Q: What does ML-r2SCAN with HSE06's shift give for a-B2O3-HfO2 (molar ratio 37:63) (remark: a learned potential made the glass; this method failed a lab check)?
A: The predicted Tauc gap is 6.01 eV.

Task: estimate the ML-r2SCAN with HSE06's shift result for amorphous Al2O3/B2O3-doped SiO2 (7.8 mol% Al2O3 and 3.3 mol% B2O3) (remark: a learned potential made the glass; this method failed a lab check).
Answer: predicted Tauc gap 7.34 eV

Q: What does ML-r2SCAN with HSE06's shift give for a-Si0.82Y0.18O1.21N0.47 (remark: a learned potential made the glass; this method failed a lab check)?
A: The predicted Tauc gap is 5.18 eV.

Q: What does ML-r2SCAN with HSE06's shift give for a-Se79Te10Si7Mg4 (remark: a learned potential made the glass; this method failed a lab check)?
A: The predicted Tauc gap is 1.34 eV.